Surrogate-model predictions

ML-HSE06 hybrid DFT run on cubic diamond (carbon), lithium–tin defect pair (Li_i–Sn_C) finished: complex binding energy (neutral defects, positive = bound) = 1.37 eV
ML-HSE06 hybrid DFT run on alpha-quartz SiO2 (P3221), Al on Si's site next to N on O's site finished: complex binding energy (EF at midgap, positive = bound) = -0.3 eV
estimated HSE06 hybrid DFT run on zinc-blende ZnS, Ge_i diffusion, +2 charge state finished: migration barrier = 1.06 eV
estimated HSE06 hybrid DFT run on ordered Hf0.5Zr0.5O2 (No. 7), vacancy–aluminum defect pair (Vac_O–Al_Hf), ordered alloy structure (remark: shallow levels aren't counted) finished: (2+/+) double donor level above the valence band = 0.68 eV